Estimates from a network trained on simulations for known or invented materials (not simulated directly):

[ML-HSE06 with spin–orbit coupling] junction between Si1−xGex (x = 0.34375) and Ge (substrate: Si0.5Ge0.5(001)) (remark: this method failed a lab check): valence band offset E_v(first layer) − E_v(second layer) = -0.62 eV
[ML-r2SCAN] AgIn5Se4S4 (P-42m, no. 111): high-frequency dielectric constant ε_∞ (r2SCAN) = 6.62